Y3Ge6N11 (space group P4bm); ML-r²SCAN; E$_{form}$: -0.69 eV/atom